Properties predicted by machine learning for known or invented materials.

ML-r²SCAN with HSE06 band edges run on GaMg2Ni2O7Sc [Pmm2], Ga monovacancy (V_{Ga}) (remark: further charges may be stable) finished: transition level ε(+1/0) measured from the VBM = 0.59 eV
ML-r²SCAN with HSE06 band edges run on CaO [Fm-3m], F on O's site (remark: further charges may be stable) finished: transition level ε(+1/0) measured from the VBM = 5.31 eV